Approximate values from a learned model for known or invented materials:

Calculations on melt-quenched amorphous ScMgSrOxNy (Sc:Mg:Sr = 68:21:11, O:N = 13:87) with ML-DFT-r2SCAN (remark: a learned potential made the glass) yield an εs of 20.

With ML-DFT-HSE06, we obtain for LaScGaN3 (Cc) a predicted E_gap of 3.4 eV.

With ML-DFT-HSE06, we obtain for substitutional P on the Si site in Ag2MgSiTe4 (I-42m) (remark: further charges may be stable) a charge-state transition level (+1/0) referenced to the VBM of 0.7 eV.

Calculations on PdGe on c-BN(110) with ML-r2SCAN with HSE06 band edges (remark: this method failed a lab check) yield an Ec − EF at the interface of 2.5 eV.

With ML-DFT-r2SCAN, we obtain for Sc5HfIn2 (115) (P4/mmm) a surface energy γ of 1.3 J m-2.

Calculations on ZrRhZn4 (F-43m) with ML-DFT-r2SCAN yield a shear modulus of elasticity of 78 GPa.

With ML-DFT-HSE06, we obtain for antisite B on the Zn sublattice in AgZn2BSe4 (I-42m) (remark: further charges may be stable) a charge-state transition level (+1/0) referenced to the VBM of 1.8 eV.

With ML-r2SCAN+rVV10, we obtain for Sc2S3 (001) (Fddd) a surface energy γ of 0.7 J m-2.